CuCoV4O12 (Pnma) was studied in ML-r2SCAN+U shifted to the HSE06 gap, where its predicted offset of the absorption onset above the band gap equals 0.08 eV.
RbAgCdS2 (Cmme) was studied in ML-r2SCAN+rVV10 shifted to the HSE06 gap, where its predicted offset of the absorption onset above the band gap equals 0.49 eV.
Within ML-r2SCAN shifted to the HSE06 gap, CuHgF8 (P-1) is found to have a predicted offset of the absorption onset above the band gap of 0.06 eV.
Within ML-r2SCAN+rVV10 shifted to the HSE06 gap, Sb2O2(SeO3) (Cm) is found to have a predicted offset of the absorption onset above the band gap of 0.29 eV.
K6CuSi2S8 (P-1) was studied in ML-r2SCAN shifted to the HSE06 gap, where its predicted offset of the absorption onset above the band gap equals 0.04 eV.
Within ML-r2SCAN+rVV10 shifted to the HSE06 gap, Na4CdAs2 (R-3m) is found to have a predicted offset of the absorption onset above the band gap of 0.56 eV.
Within ML-r2SCAN+rVV10 shifted to the HSE06 gap, C9H12Cl2CuN4 (P-1) is found to have a predicted offset of the absorption onset above the band gap of 0.08 eV.
Li2PbCl3F (P4/m) was studied in ML-r2SCAN shifted to the HSE06 gap with spin–orbit coupling, where its predicted offset of the absorption onset above the band gap equals 0.22 eV.